Estimates, from a fitted model

# ML-estimated formation enthalpy [eV/at.]; ML-estimated θ_D [kelvin]; ML-estimated thermal conductivity λ [W/mK]
BaB4 is -0.39 680 19.8
MoN3 is 0.02 440 19.6
Ti8Co4Nd is -0.24 360 4.92
WAg4SeO4 is -1.0 180 0.465
Mg2P11 is -0.30 440 4.70
Co2O3 is -1.3 620 17.2
Ru0.6I0.4S1.9 is -0.40 260 4.88
WNa2S4 is -0.9 190 1.43
In3Os is -0.09 260 3.38
In2SiO5 [C2/c] is -2.4 460 6.5
S7H5 is -0.08 210 1.92
InCoO3 is -1.6 470 8.6
HoAgF4 is -3.3 280 1.41
CdRh3 is -0.02 310 41.6
RuS0.96Se0.96 is -0.63 460 12.1
CoIr2O4 is -1.0 350 9.0